Rough figures, taken from calculations and perturbed at random

According to approximate HSE06 hybrid DFT, Ca on Hf's site next to a vacancy of O in monoclinic HfO2 [P21/c] has a binding energy (positive if they attract) (Ca_Hf(-2) + v_O(+1) → Ca_Hf–v_O(-1)) of 1.36 eV.

At the approximate HSE06 hybrid DFT level, an interstitial Ni atom adjacent to a substitutional S atom in diamond cubic Si [Fd3̄m, cubic] shows a binding energy (positive if they attract) (between neutral defects) of 0.05 eV.

According to approximate HSE06 hybrid DFT, substitutional Si on the Hf site adjacent to substitutional Ga on the Hf site in Hf1 O4 Zr1 [Pc, monoclinic] (ordered alloy) (remark: some electrons of Ga_Hf–Si_Hf(-3) may be the host's own) has a transition level below conduction band (-1/-3) of 0.82 eV.

At the approximate HSE06 hybrid DFT level, an interstitial H atom adjacent to a vacancy on the O sublattice in hexagonal La₂O₃ (remark: a level of v_O(-1) may be missing) shows a binding energy (positive if they attract) (v_O(-1) + H_i(-1) → v_O–H_i(-2)) of 0.45 eV.

According to approximate HSE06 hybrid DFT, substitutional C on the N site adjacent to substitutional C on the N site in wurtzite GaN [P6₃mc, hexagonal] (remark: C_N–C_N(+4) may not be converged; the host may rearrange around C_N–C_N(+4); the host may rearrange around C_N(+3)) has a binding energy (positive if they attract) (C_N(+1) + C_N(+3) → C_N–C_N(+4)) of 2.99 eV.

According to approximate HSE06 hybrid DFT, an interstitial H atom adjacent to substitutional C on the N site in β-Si₃N₄ has a binding energy (positive if they attract) (C_N(-1) + H_i(-1) → C_N–H_i(-2)) of -0.57 eV.

At the approximate HSE06 hybrid DFT level, a vacancy on the Al sublattice adjacent to substitutional Zr on the Al site in wurtzite AlN shows a transition level above valence band (+2/+1) of 0.44 eV.

At the approximate HSE06 hybrid DFT level, an interstitial H atom adjacent to substitutional N on the O site in beta-Ga₂O₃ [C2/m, monoclinic] shows a binding energy (positive if they attract) (between neutral defects) of 3.36 eV.

According to approximate HSE06 hybrid DFT, substitutional Mg on the Al site adjacent to substitutional Hf on the Al site in theta-Al₂O₃ [C2/m, monoclinic] has a binding energy (positive if they attract) (between neutral defects) of 5.98 eV.

According to approximate HSE06 hybrid DFT, an interstitial Li atom adjacent to substitutional Hf on the Si site in α-quartz SiO₂ [P3₂21, trigonal] has a binding energy (positive if they attract) (Fermi level at mid-gap) of -0.06 eV.

At the approximate HSE06 hybrid DFT level, a vacancy on the Mg sublattice adjacent to substitutional B on the Mg site in rocksalt MgO shows a transition level above valence band (+1/0) of 1.12 eV.

According to approximate HSE06 hybrid DFT, an interstitial H atom adjacent to a vacancy on the Sc sublattice in C-type Sc₂O₃ has a transition level above valence band (0/-2) of 1.35 eV.

At the approximate HSE06 hybrid DFT level, substitutional Si on the Y site adjacent to substitutional F on the O site in cubic Y₂O₃ shows a binding energy (positive if they attract) (F_O(0) + Si_Y(-1) → F_O–Si_Y(-1)) of 0.95 eV.

At the approximate HSE06 hybrid DFT level, an O self-interstitial adjacent to an O self-interstitial in Ga1 In1 O4 Zn1 [P2/m, monoclinic] (ordered alloy) shows a binding energy (positive if they attract) (O_i(+1) + O_i(+1) → O_i–O_i(+2)) of -0.04 eV.

According to approximate HSE06 hybrid DFT, P on Si's site next to a vacancy of C in 4H-SiC [P63mc] has a transition level below conduction band (+3/+2) of 2.55 eV.

At the approximate r2SCAN meta-GGA level, F migration by the interstitial mechanism in Cu2O [Pn-3m] (cuprite, charge -1) (remark: The lowest form's or the saddle's largest moves, in the smaller cell and then in HSE06, add up to over 0.8 Å, so HSE06's value is less sure) shows a migration barrier (in all three dimensions) of 0.31 eV.

At the approximate HSE06 hybrid DFT level, a vacancy of N next to a vacancy of Si in Si2N2O [Cmc21] (remark: v_N–v_Si can rearrange into a lower defect; v_N can rearrange into a lower defect; v_Si can rearrange into a lower defect) shows a binding energy (positive if they attract) (v_N(+1) + v_Si(0) → v_N–v_Si(+1)) of 3.12 eV.

At the approximate HSE06 hybrid DFT level, a vacancy on the La sublattice adjacent to substitutional Sr on the La site in rhombohedral LaAlO₃ shows a transition level above valence band (-3/-4) of 1.06 eV.

According to approximate HSE06 hybrid DFT, an interstitial H atom adjacent to substitutional Na on the Ca site in alpha-CaF₂ has a binding energy (positive if they attract) (Fermi level at the host's own trapped hole's level) of 0.31 eV.

According to approximate r2SCAN meta-GGA, Heᵢ migration in fcc Pt [Fm3̄m, cubic] has a migration barrier (in all three dimensions) of 0.39 eV.

According to approximate r2SCAN meta-GGA, B migration by the interstitial mechanism in TiN [Fm-3m] (rock-salt) has a migration barrier (in all three dimensions) of 1 eV.

According to approximate r2SCAN meta-GGA, Sbᵢ migration in diamond-cubic Ge [Fd3̄m, cubic] (q=+1) has a migration barrier (in all three dimensions) of 0.45 eV.

At the approximate HSE06 hybrid DFT level, In on Ga's site next to interstitial Li in zinc-blende GaAs [F-43m] shows a binding energy (positive if they attract) (Fermi level at mid-gap) of 0.01 eV.

According to approximate HSE06 hybrid DFT, Ga on Zr's site next to Hf on Zr's site in monoclinic ZrO2 [P21/c] (remark: the host may rearrange around Ga_Zr–Hf_Zr(+1)) has a transition level above valence band (+1/0) of 0.91 eV.